Properties predicted by machine learning for possibly hypothetical materials

Task: estimate the ML-r²SCAN+D3 result for As30Ge29S33Se8 glass (remark: a learned potential made the glass).
Answer: formation energy -0.09 eV atom⁻¹

Q: What does ML-r²SCAN with HSE06's shift give for amorphous In20Ga16Si64 (remark: a learned potential made the glass; this method failed a lab check)?
A: The estimated Tauc band gap is 1.06 eV.

Task: estimate the ML-r²SCAN+rVV10 result for Zr3PtS (Cmcm).
Answer: plasma frequency 3.13 eV

Task: estimate the ML-r²SCAN+rVV10 result for amorphous Sn69Mg18Ga8Si5 oxide (remark: a learned potential made the glass).
Answer: mass density (ρ) 5.87 g/cm3

Q: What does ML-GW (G0W0@r²SCAN) give for CsNbW2Se6 (P-62m, no. 189)?
A: The estimated electronic band gap is 1.74 eV.

Task: estimate the ML-r²SCAN+rVV10 result for Li3Tl2Br5 (C2, no. 5) (evaluated at temperature T = 300 K).
Answer: lattice contribution to thermal conductivity in the isotopically pure limit 0.39 W/(m K)

Q: What does ML-r²SCAN+rVV10 give for magnesium germanium nitride (100) (Pna21)/yttrium tetraboride (100) (P4/mbm) (remark: this method failed a lab check)?
A: The interfacial work of separation is 2.48 J/m2.

Task: estimate the ML-r²SCAN+rVV10 with HSE06 band edges result for rubidium iodide (110) (Fm-3m)/molybdenum disulfide (0001) (P63/mmc).
Answer: barrier height for holes going from the film to the substrate -0.40 eV